Output of a DFT surrogate:

orthorhombic Au2 Si1 Y1 in Cmcm, orthorhombic / ML-DFT-r2SCAN / permittivity at 633 nm (ε2): 21.1
orthorhombic Br1 Cs2 N1 O6 in C222, orthorhombic / ML-DFT-r2SCAN / largest shear d: 9.9 pC/N
Na2UI6 in R-3, at 300 K / ML-r2SCAN+rVV10 / median free path (heat carriers): 11.7 nm
hexagonal Ba1 Co1 In1 in P-62m, hexagonal / ML-DFT-r2SCAN / volume: 27.7 Å³/atom